Estimated by a model fitted to DFT

Crystal  Space group  System  Method  Remark  Result
monoclinic HfO2  -  K_Hf-F_i complex  surrogate HSE06  -  fixed-charge binding energy for K_Hf(-3) + F_i(-1) → K_Hf–F_i(-4) 0.29 eV
theta-Al2O3  C2/m  single C atom replacing O as a nearest neighbour of substitutional Si on the Al site  ML-HSE06  -  binding energy at E_F = the conduction band's bottom 1.38 eV
β-Ga2O3  -  Hf atom occupying a Ga site beside Hf replacing a Ga atom  ML-predicted HSE06  -  binding energy for Hf_Ga(+1) + Hf_Ga(+1) → Hf_Ga–Hf_Ga(+2) -0.32 eV
α-BeO  -  interstitial Be in the first coordination shell of Mo substituting for Be  estimated HSE06  -  fixed-charge binding energy (q = +4) -2.64 eV
3C-SiC  -  Ba on C's site next to Pt on C's site  estimated HSE06  -  binding energy for Ba_C(+2) + Pt_C(+1) → Ba_C–Pt_C(+3) 0.68 eV
wurtzite AlN  -  nearest-neighbor pair of W in place of one Al atom and As in place of one Al atom  ML-predicted HSE06  shallow levels aren't counted  +1/0 level relative to the VBM 3.84 eV
zinc-blende InP  F-43m  1NN complex of an empty P lattice site with F at a site normally held by P  estimated HSE06  -  binding energy (positive if they attract) (F_P(+1) + v_P(-1) → F_P–v_P(0)) 0.95 eV
rutile GeO2  -  La at a site normally held by Ge immediately neighbouring Sn at a site normally held by Ge  ML-HSE06  shallow levels aren't counted  energy of the 0/-1 transition below the conduction band bottom 2.81 eV
diamond cubic Si  -  Ni at an interstitial site paired with the V_Si defect at nearest-neighbour distance  ML-HSE06  -  reaction energy gain for v_Si(-2) + Ni_i(0) → v_Si–Ni_i(-2) 1.5 eV
monoclinic ZrO2  -  Sc on Zr's site next to interstitial Na  surrogate HSE06  -  binding energy (positive if they attract) (Sc_Zr(-1) + Na_i(+1) → Sc_Zr–Na_i(0)) 0.48 eV
α-quartz SiO2  P3221  nearest-neighbour pair of the Cu_i defect and one Cu atom in an interstitial position  ML-HSE06  -  binding energy with pair and constituents neutral 3.8 eV
zinc-blende GaAs  F-43m  P_Ga-Ni_i pair  ML-predicted HSE06  -  binding energy of the neutral pair 0.54 eV
bulk hexagonal BN  -  Be_B-Li_i pair  surrogate HSE06  -  E_B (neutral) 6.03 eV
diamond-cubic Ge  Fd-3m  Cl_i interstitial next to a sodium atom at an interstitial site  ML-HSE06  -  binding energy for Cl_i(0) + Na_i(+1) + e⁻ → Cl_i–Na_i(0) 0.43 eV
C  Fd-3m  Cr_C-V_C pair carrying total charge 0, diamond-cubic  estimated r2SCAN  -  migration energy 8.45 eV
bulk 2H-MoS2  -  nearest-neighbor pair of niobium substituting for molybdenum and niobium at a molybdenum site  surrogate HSE06  -  Fermi-level-dependent binding energy at mid-gap -0.53 eV
zinc-blende GaSb  -  Be on Ga's site next to C on Ga's site  ML-estimated HSE06  -  binding energy of the 0 complex 0.19 eV
Cu2O  Pn-3m  W_Cu substitutional defect with Mo on the Cu sublattice as its nearest neighbour  ML-predicted HSE06  -  fixed-charge binding energy (q = 0) 0.42 eV
cubic Sc2O3  Ia-3  Ga occupying one O site and a single Sr atom replacing Sc side by side  surrogate HSE06  -  energy lowering upon pairing, Ga_O(+3) + Sr_Sc(-1) → Ga_O–Sr_Sc(+2) 1.29 eV
HfSiO4  I41/amd  Sb_i(+5), zircon-type  surrogate r2SCAN  -  diffusion barrier 1.93 eV
3C-GaP  -  Sc replacing a Ga atom beside Fe in place of one Ga atom  surrogate HSE06  -  binding energy with the Fermi level at the valence band's top 0.09 eV
wurtzite GaN  P63mc  1NN complex of substitutional Mo on the Ga site with As occupying one Ga site  ML-predicted HSE06  -  reaction energy gain for As_Ga(0) + Mo_Ga(+1) → As_Ga–Mo_Ga(+1) 0.59 eV